These calculated values have been blurred a little, so none is exact

o-hafnium(IV) oxide (No. 29), F_O-V_O complex | approximate HSE06 | (3+/2+) level relative to the valence band maximum 3.76 eV
4H-carborundum, Ti_Si-O_i complex | approximate HSE06 | (0/2−) level relative to the valence band maximum 2.4 eV